Estimates, from a fitted model

Columns: ML-estimated C_11 [GPa]; ML-estimated Vickers hardness [GPa]
MgZn 88 2.4
CuF 76 1.3
Al2FeSe4 77 2.9
Fe3Ge2 235 5.9
LuB2Mn2N 354 14
PbMg0.3V0.7O3 119 4.0
Ni0.87Au0.13 (Fm-3m) 240 1.9
Dy0.04Kr0.96 6.2 0.31
SnC 258 13
Er0.9Nd0.1 78 0.63
KAg (Pm-3m) 18.5 0.43
Pt0.21Rh0.79 400 1.0
BaBe2H6 74 3.8
KCl0.51Br0.49 37.6 0.08
CS3Zn 61 2.2
ErAl2Ni2 165 5.5
Ta3NaSiZnO11 222 9
Zn2Ni 184 4.0
hexagonal Ce0.2Gd0.8 (P63/mmc, No. 194) 59 0.69
BO4V 122 7.9
cubic Ti0.03Cr0.97 (Im-3m, No. 229) 347 6.4
Be3Bi1.99Mn0.01Si6O18 221 9
Co0.1Ga2O4Zn0.9 251 11
cubic SiCd2 (Fm-3m, No. 225) 107 3.1
Fe2.925Ca0.081Sr0.0014Mg0.0676Al1.9Si3O12 303 14
Sc2O1.8Se1.2 201 6.3
Be2RuS4 158 6.5
Ga0.94Fe0.06F3 79 4.2
Li2MgPtF8 95 3.3
Zr0.729Ti0.081Se2 99 2.2
Ag3InSe3 (R3m) 55 0.9
cubic MgZr (Fm-3m, No. 225) 95 1.4